monolayer TiS$_{3}$ contacted by Ru (0001); ML-r2SCAN+rVV10; unrelaxed W$_{sep}$: 3.02 J/m²
monolayer ZrS$_{2}$ contacted by Td-MoTe$_{2}$; ML-r2SCAN+rVV10; unrelaxed W$_{sep}$: 0.27 J/m²
monolayer MoS$_{2}$ contacted by ZrSiS; ML-r2SCAN+rVV10; unrelaxed W$_{sep}$: 0.30 J/m²
monolayer MoTe$_{2}$ contacted by VSe$_{2}$; ML-r2SCAN+rVV10; unrelaxed W$_{sep}$: 0.34 J/m²
monolayer ZrSe$_{2}$ contacted by Fe (110); ML-r2SCAN+rVV10; unrelaxed W$_{sep}$: 1.62 J/m²
monolayer SnSe contacted by NbN (100); ML-r2SCAN+rVV10; unrelaxed W$_{sep}$: 1.52 J/m²
monolayer Bi$_{2}$Te$_{3}$ contacted by Ru (0001); ML-r2SCAN+rVV10; unrelaxed W$_{sep}$: 1.90 J/m²
monolayer MoSSe (S side down) on IrTe2; ML-r2SCAN+rVV10; unrelaxed W$_{sep}$: 0.32 J/m²
monolayer PdS$_{2}$ contacted by Pt (110); ML-r2SCAN+rVV10; unrelaxed W$_{sep}$: 1.81 J/m²
monolayer h-BN contacted by ZrC (100); ML-r2SCAN+rVV10; unrelaxed W$_{sep}$: 0.36 J/m²
monolayer MoSi$_{2}$N$_{4}$ contacted by Os (10$\bar{1}$0); ML-r2SCAN+rVV10; unrelaxed W$_{sep}$: 0.54 J/m²
monolayer GaSe contacted by Co (0001); ML-r2SCAN+rVV10; unrelaxed W$_{sep}$: 0.81 J/m²
monolayer BiOCl contacted by CuZn (110); ML-r2SCAN+rVV10; unrelaxed W$_{sep}$: 0.29 J/m²
monolayer MoSi2N4 on Ni(100); ML-r2SCAN+rVV10; unrelaxed W$_{sep}$: 0.80 J/m²
monolayer TiS$_{3}$ contacted by NiTe$_{2}$; ML-r2SCAN+rVV10; unrelaxed W$_{sep}$: 0.34 J/m²
monolayer GaSe contacted by NiSi$_{2}$ (110); ML-r2SCAN+rVV10; unrelaxed W$_{sep}$: 0.33 J/m²
monolayer HfSe$_{2}$ contacted by Pt (100); ML-r2SCAN+rVV10; unrelaxed W$_{sep}$: 1.46 J/m²
monolayer ZrS$_{3}$ contacted by Pt (110); ML-r2SCAN+rVV10; unrelaxed W$_{sep}$: 2.29 J/m²
monolayer PdSe$_{2}$ contacted by VS$_{2}$; ML-r2SCAN+rVV10; unrelaxed W$_{sep}$: 0.30 J/m²
monolayer WSi$_{2}$N$_{4}$ contacted by TiC (100); ML-r2SCAN+rVV10; unrelaxed W$_{sep}$: 0.40 J/m²
monolayer PtTe$_{2}$ contacted by Nb (110); ML-r2SCAN+rVV10; unrelaxed W$_{sep}$: 2.02 J/m²
monolayer InSe contacted by AuAl$_{2}$ (111); ML-r2SCAN+rVV10; unrelaxed W$_{sep}$: 0.50 J/m²
monolayer MoTe$_{2}$ contacted by Ag (111); ML-r2SCAN+rVV10; unrelaxed W$_{sep}$: 0.78 J/m²
monolayer GaTe on Co(10-10); ML-r2SCAN+rVV10; unrelaxed W$_{sep}$: 1.02 J/m²
monolayer PtSe2 on Sn(100); ML-r2SCAN+rVV10; unrelaxed W$_{sep}$: 0.49 J/m²
monolayer WSSe (Se side down) on Al(110); ML-r2SCAN+rVV10; unrelaxed W$_{sep}$: 0.48 J/m²
monolayer WSi$_{2}$N$_{4}$ contacted by Ta (111); ML-r2SCAN+rVV10; unrelaxed W$_{sep}$: 0.53 J/m²
monolayer MoSe$_{2}$ contacted by RuO$_{2}$ (110); ML-r2SCAN+rVV10; unrelaxed W$_{sep}$: 0.42 J/m²
monolayer arsenene on Ru(0001); ML-r2SCAN+rVV10; unrelaxed W$_{sep}$: 2.04 J/m²
monolayer SnSe$_{2}$ contacted by Bi (0001); ML-r2SCAN+rVV10; unrelaxed W$_{sep}$: 0.37 J/m²
monolayer α-In$_{2}$Se$_{3}$ (tetrahedral In down) contacted by Ni (100); ML-r2SCAN+rVV10; unrelaxed W$_{sep}$: 3.63 J/m²
monolayer PtTe$_{2}$ contacted by Os (0001); ML-r2SCAN+rVV10; unrelaxed W$_{sep}$: 1.83 J/m²